Surrogate-model predictions

We ran ML-HSE06 on Zr on the Ga sublattice and a single Se atom replacing O on neighbouring sites in β-Ga2O3 (remark: shallow levels aren't counted) and found that its transition level for +5/+3 relative to the VBM is 0.48 eV.

When a complex of the Cu_i defect and a vacancy on the N sublattice at nearest-neighbour separation in bulk hexagonal BN is calculated with surrogate HSE06 (remark: shallow levels aren't counted), the -1/-2 level relative to the VBM is 5.25 eV.

When Cd on C's site next to O on Si's site in beta-SiC is calculated with ML-predicted HSE06 (remark: shallow levels aren't counted), the ε(-1/-2) − E_V is 2.2 eV.

When N at a site normally held by O directly beside a single Ti atom replacing In in bixbyite In2O3 (space group Ia-3) is calculated with surrogate HSE06 (remark: shallow levels aren't counted), the position of the +4/+3 level above the VBM is 0.88 eV.

We ran ML-estimated HSE06 on the nearest-neighbour configuration of Ti on the C sublattice and N at a site normally held by C in diamond (remark: shallow levels aren't counted) and found that its transition level above valence band (+1/0) is 3.15 eV.

We ran estimated HSE06 on the 1NN complex of a single P atom replacing Be with In substituting for Be in wurtzite BeO (remark: shallow levels aren't counted) and found that its ε(-2/-4) above the valence band maximum is 8.85 eV.

When the C_Al substitutional defect directly beside Na occupying one Al site in wurtzite AlN is calculated with ML-predicted HSE06 (remark: shallow levels aren't counted), the position of the 0/-1 level above the VBM is 1.55 eV.

When S on O's site next to Si on O's site in θ-Al2O3 is calculated with surrogate HSE06 (remark: shallow levels aren't counted), the position of the 0/-1 level above the VBM is 4.45 eV.